Crystal & Symmetry & Theory & Remark & Result \\
\hline
hexagonal CdSe(11-20) on cubic GaAs(100), fit 2 & - & ML-r2SCAN+rVV10 & this method failed a lab check & work of separation 0.82 J/m² \\
(0001)-oriented Sc3C surface & P-3m1, No. 164 & ML-GGA-PBEsol & - & γ_surf 1.10 J/m² \\
LuMgCrS4 & Imma, No. 74 & ML-r²SCAN & - & shear elastic modulus 30.2 GPa \\
amorphous Ti56Zr27Mg17 oxide & - & ML-r2SCAN with HSE06's shift & a learned potential made the glass; this method failed a lab check & predicted Eg (Tauc) 4.23 eV \\
AlCu7Si8Au8 & P21/m & ML-GGA-PBEsol & - & formation energy from the elements -0.10 eV per atom \\
(100)-oriented HfCoPdZn surface & F-43m, No. 216 & ML-r²SCAN & - & work function Φ 4.24 eV \\
crystalline W3AlN4 on amorphous HfSiO4, interfacial oxygen 7 nm⁻² & - & ML-r²SCAN & a learned potential made the glass; this method failed a lab check & effective workfunction Φ_eff 5.17 eV \\
In0.1875Al0.0625Ga0.75As/GaP heterojunction, coherently strained to (001)-oriented GaAs & - & ML-HSE06 with spin–orbit coupling & this method failed a lab check & valence-band edge of In0.1875Al0.0625Ga0.75As above that of GaP 0.33 eV \\
monolayer ZrS2 on IrO2(110) & - & ML-r2SCAN+rVV10 & - & unrelaxed work of adhesion 0.37 J/m² \\
Sc5Te2S4 & C2/m & ML-r²SCAN & - & shear elastic modulus 46.1 GPa \\
aluminum-germanium-tellurium-sulfur glass (15 at.% Al, 35 at.% Ge, 44 at.% Te and 6 at.% S) & - & an ML model of a learned potential & - & mass density ρm 4.85 g cm⁻³ \\
EuGe2S4 & Pnma & ML-r²SCAN & - & average electron effective mass 0.79 m0 \\
NiSi on CdTe(110) & - & ML-r²SCAN & - & interfacial energy γ 1.34 J/m² \\
YAG & Ia-3d, No. 230 & ML-PBE0 & without LO-TO splitting & maximum zone-center phonon frequency (no LO-TO splitting) 866 cm-1 \\
SiGe (Ge fraction 0.4375)/Si0.59375Ge0.3125Sn0.09375 heterojunction, coherently strained to (001)-oriented GaAs & - & ML-HSE06 with spin–orbit coupling & this method failed a lab check & valence-band edge of Si0.5625Ge0.4375 above that of Si0.59375Ge0.3125Sn0.09375 -0.02 eV \\
Si-P-Nb-Ba-O glass (cation ratio Si:P:Nb:Ba = 55:34:7:4) & - & ML-r²SCAN & a learned potential made the glass & total dielectric constant (electronic + ionic) 5.23 \\